Task: estimate the ML-hybrid DFT (HSE06) result for Ag₇Rh₂S₁₄Sc₇Se₁₁Sr₈ (Pm).
Answer: electronic dielectric constant 6.89

Q: What does ML-DFT (r2SCAN) give for Al₄AuPt₂ (C2/m)?
A: The G-modulus is 50 GPa.